Machine-learning estimates, not calculations

{"formula": "cuprite cuprous oxide", "case": "nitrogen-calcium pair (NO–CaCu)", "xc": "ML-estimated hybrid DFT (HSE06)", "remark": "shallow levels aren't counted", "transition level above valence band (+1/0) [eV]": 0.16}
{"formula": "tetragonal hafnium silicate", "sg": "I4_1/amd", "case": "tin-selenium pair (SnHf–SeO)", "xc": "surrogate hybrid DFT (HSE06)", "remark": "shallow levels aren't counted", "transition level above valence band (+4/+2) [eV]": 0.48}
{"formula": "4H-silicon carbide", "sg": "P6_3mc", "case": "zinc-beryllium pair (ZnC–BeSi)", "xc": "ML-hybrid DFT (HSE06)", "remark": "shallow levels aren't counted", "transition level above valence band (+3/+2) [eV]": 0.02}
{"formula": "wurtzite ZnO", "sg": "P63mc", "case": "Ba on Zn's site next to interstitial Co", "xc": "ML-hybrid DFT (HSE06)", "remark": "shallow levels aren't counted", "transition level above valence band (+3/+2) [eV]": 0.22}
{"formula": "aluminum nitride", "case": "sodium-vacancy pair (Na_i–V_N)", "xc": "estimated hybrid DFT (HSE06)", "remark": "shallow levels aren't counted", "transition level above valence band (+4/+2) [eV]": 0.32}
{"formula": "hexagonal boron nitride", "case": "fluorine-arsenic pair (F_i–As_N)", "xc": "ML-estimated hybrid DFT (HSE06)", "remark": "shallow levels aren't counted", "transition level above valence band (0/-1) [eV]": 2.99}
{"formula": "gallium antimonide", "case": "manganese-calcium pair (Mn_i–Ca_Ga)", "xc": "ML-estimated hybrid DFT (HSE06)", "remark": "shallow levels aren't counted", "transition level above valence band (0/-1) [eV]": 0.74}
{"formula": "monoclinic hafnium oxide", "sg": "P2_1/c", "case": "fluorine-niobium pair (F_i–Nb_Hf)", "xc": "ML-hybrid DFT (HSE06)", "remark": "shallow levels aren't counted", "transition level above valence band (-1/-2) [eV]": 4.68}
{"formula": "beta-gallium oxide", "sg": "C2/m", "case": "nitrogen-hydrogen pair (N_i–H_i)", "xc": "surrogate hybrid DFT (HSE06)", "remark": "shallow levels aren't counted", "transition level above valence band (+2/0) [eV]": 1.87}
{"formula": "monoclinic ZrO2", "sg": "P21/c", "case": "N on O's site next to interstitial C", "xc": "surrogate hybrid DFT (HSE06)", "remark": "shallow levels aren't counted", "transition level above valence band (+3/+1) [eV]": 3.13}
{"formula": "2H-tungsten disulfide", "case": "tantalum-magnesium pair (TaW–MgW)", "xc": "surrogate hybrid DFT (HSE06)", "remark": "shallow levels aren't counted", "transition level above valence band (-2/-3) [eV]": 1.34}
{"formula": "bixbyite indium oxide", "case": "nitrogen-tin pair (N_i–Sn_In)", "xc": "ML-estimated hybrid DFT (HSE06)", "remark": "shallow levels aren't counted", "transition level above valence band (+2/+1) [eV]": 1.63}
{"formula": "wurtzite GaN", "sg": "P63mc", "case": "Cl on N's site next to Mn on Ga's site", "xc": "surrogate hybrid DFT (HSE06)", "remark": "shallow levels aren't counted", "transition level above valence band (+2/+1) [eV]": 0.7}
{"formula": "alpha-alumina", "case": "tungsten-hafnium pair (WAl–HfAl)", "xc": "ML-hybrid DFT (HSE06)", "remark": "shallow levels aren't counted", "transition level above valence band (+3/+2) [eV]": 2.84}
{"formula": "InGaZnO4", "sg": "P2/m", "case": "Ge on Ga's site next to W on Zn's site, an ordered alloy", "xc": "ML-hybrid DFT (HSE06)", "remark": "shallow levels aren't counted", "transition level above valence band (+5/+4) [eV]": 1.31}
{"formula": "rutile tin dioxide", "case": "silicon-aluminum pair (SiSn–AlSn)", "xc": "ML-hybrid DFT (HSE06)", "remark": "shallow levels aren't counted", "transition level above valence band (+2/+1) [eV]": 0.07}